Estimates from a network trained on simulations for materials that may not exist.

## Sr(111) on Sr-ended SrHfO3(101) (orthorhombic perovskite structure)
ML-r2SCAN+rVV10 results
remark: this method failed a lab check
interfacial cleavage energy: 0.86 J m⁻²